| crystal | space group | case | theory | result |
|---|---|---|---|---|
| ScRh6Ge6 | P31m | - | ML-r²SCAN | minimum unscreened plasma frequency 1.65 eV |
| TaSbMoO7 | P1 | - | ML-r2SCAN+U+rVV10 | elastic constant C33 153 GPa |
| Zr5Ge2C3 | R-3m | - | ML-r²SCAN | interband part of Im ε(ω) at a photon energy of 1 eV 23.2 |
| Mg2HfO4 | I-4m2 | at 300 K | ML-r2SCAN+U | frequency at 90% cumulative lattice thermal conductivity 217 cm⁻¹ |